Estimated by a model fitted to DFT

Calculations on the selenium–barium complex (SeO–BaHf) in m-HfO2 with ML-predicted HSE06 hybrid DFT (remark: shallow levels aren't counted) yield a transition level (2-/0) above Ev of 2.6 eV.